Estimates, from a fitted model

Columns: ML-estimated band gap [eV]; ML-estimated mean atomic volume [Å³]
Ca4 Cs1 Cu3 O15 Ta3 = 2.42 12.6
Cs1 Se3 Ta1 = 0.74 31
Ag5 Ba2 Lu1 Se6 (C2/m, monoclinic) = 1.46 25
Co1 K1 Se6 Sn1 Ta1 = 0.98 26
K3 S8 Sb2 Sm1 = 2.08 28
CeTe2O8 (Pbca) = 2.97 13.9
Cl5 Sn2 Tl1 = 3.69 28
Ga1 O9 P1 Tb4 = 5.02 13.5
Cd0.56Hg0.44Te = 0.47 34
LiB3HgO6 = 3.86 10.8
Al0.9In0.1P = 2.46 21
Mg3Sb1.79Bi0.21 = 0.57 26
K1.66Ag0.34ZnGeS4 = 2.88 25
Mg0.2Zn0.8Se = 2.91 23
Si2Se3 = 2.47 26
Cr1 Cu2 K2 S4 = 1.30 22
In1 Na1 S4 Si1 = 3.34 24
Ag1 Ge1 In1 Se4 = 1.69 26
K2MgC2 = 2.03 24
Li0.07Ag0.93InS2 (I-42d, tetragonal) = 1.96 24
Al1 Br1 Ge6 H6 O2 = 2.73 17.5
Cs2 O4 W1 = 5.42 23
Sr0.89Be0.11Te = 3.16 35
P7Se8F35 (P21/c) = 4.34 16.8
Sr0.3Ca2.7S3BrO8 = 5.42 15.6
Cu2.1Zn1.02Ge0.154Sn0.616Si0.2Se4 (I-4) = 1.22 22
Ba2 In1 Pr1 Te5 = 1.36 36
Zn0.9063Cd0.1007Te0.945Sb0.049 = 1.99 29
Ba0.75Sr0.25O = 4.20 20
Eu1 O7 Si2 Zr1 = 3.45 13.1
La0.97Gd0.03FeO3 = 2.14 12.1
Cd0.06Mg0.94Ag2GeS4 = 2.67 22